Cs2KGdAt6 in Fm-3m; ML-hybrid DFT (HSE06); estimated VBM–CBM gap: 3.6 eV
tetragonal Cs₅Nd₄Si₄O₁₆F in I4̄, V_O defect, optimal growth conditions for forming the defect; ML-r2SCAN with HSE06 band edges (remark: further charges may be stable); defect formation enthalpy with the Fermi energy at midgap: 0.4 eV
amorphous GeTeSe (atomic ratio Ge:Te:Se = 39:29:32); ML-r2SCAN+rVV10 (remark: a learned potential made the glass); per-atom formation energy: -0.1 eV atom⁻¹
rhombohedral InAsSe₃ in R3̄; ML-DFT (r2SCAN) (remark: without LO-TO splitting); highest-frequency Γ mode without LO–TO splitting: 261 1/cm
orthorhombic CsYSiTe₄ in P2₁2₁2₁; ML-r2SCAN and r2SCAN+rVV10; high-frequency relative permittivity: 6.2
interface between TaAl₃ and ZnTe (001); ML-r2SCAN with HSE06 band edges (remark: this method failed a lab check); electron Schottky barrier: 1.0 eV
tetragonal Ti₁₂Ir₇W₄F in P4/mmm; ML-DFT (r2SCAN); shear modulus: 99 GPa
tetragonal ZrSiSe (001) contact on ferroelectric orthorhombic ZrO₂ (100); ML-r2SCAN+rVV10 with HSE06 band edges (remark: this method failed a lab check); electron Schottky barrier: 1.9 eV
YScO3 in I-42m, (001) surface; ML-r2SCAN+rVV10; VBM depth below vacuum: 5.6 eV
fcc Pt (100) contact on ε-ZnO₂H₂ (101); ML-r2SCAN+rVV10 with HSE06 band edges (remark: this method failed a lab check); electron Schottky barrier: 2.0 eV
amorphous TiGeTe (atomic ratio Ti:Ge:Te = 28:7:65); ML-r2SCAN+rVV10 (remark: a learned potential made the glass); Young modulus: 30 GPa
tetragonal Ag₃PSe₄ in I4̄2m, As_P defect, optimal growth conditions for forming the defect; ML-r2SCAN with HSE06 band edges (remark: further charges may be stable); defect formation enthalpy with the Fermi energy at midgap: 0.1 eV
SrZr0.75Hf0.25O3/PbTiO3 on Ba0.5Pb0.5SnO3(001); an ML model of a dielectric-dependent hybrid + spin-orbit coupling (remark: this method failed a lab check); CBO (PbTiO₃ relative to SrZr₀.₇₅Hf₀.₂₅O₃): -2.1 eV
tetragonal V₄WPt₅ in P4/mmm, (101) surface plane; ML-DFT (r2SCAN); E_surf: 2.6 J m⁻²
orthorhombic Y₃InN₄ in Cmcm; ML-DFT (r2SCAN); isotope-pure κ_ph at T = 300 K, averaged over directions (BTE, r2SCAN): 13 W m⁻¹ K⁻¹
amorphous Si–Sr–O–N (24.5 at.% Si, 19.2 at.% Sr, 32.7 at.% O and 23.7 at.% N); ML-r2SCAN with HSE06's shift (remark: a learned potential made the glass; this method failed a lab check); estimated Tauc gap: 4.4 eV